Neural-network predictions.

We ran ML-HSE06+SOC on GaAs1−xSbx (x = 0.0625)/Si1−xGex (x = 0.1875) (substrate: Ge(110)) (remark: this method failed a lab check) and found that its conduction band offset (second layer relative to the first layer) is -0.28 eV.
When InAs0.75P0.25/Si0.40625Ge0.53125Sn0.0625 on InP(001) is calculated with ML-HSE06+SOC (remark: this method failed a lab check), the conduction band offset (second layer relative to the first layer) is 0.22 eV.
When InxAl1−xAs (x = 0.6875)/CdS1−xSex (x = 0.375) (substrate: InP(110)) is calculated with ML-HSE06+SOC (remark: this method failed a lab check), the conduction band offset (second layer relative to the first layer) is -0.32 eV.
When InAs0.4375P0.5625/Zn0.5625Mg0.4375S0.75Se0.25 on GaAs(001) is calculated with ML-HSE06+SOC (remark: this method failed a lab check), the conduction band offset (second layer relative to the first layer) is 0.76 eV.